Crystal, Space group, Method, Result
Zn7Ni5Al, No. 44, ML-r²SCAN, interband ε2 (0.5 eV) 95
V3MnGa, C2/m, ML-r²SCAN, rms Fermi velocity 1.8 ×10⁵ m/s
hexagonal Hf2S(10-10) grown on perovskite CaSnO3(010), -, ML-r2SCAN+rVV10, interface dipole 0.6 eV
Y5InTe4, I4/m, ML-r²SCAN, mean phonon frequency 115 cm-1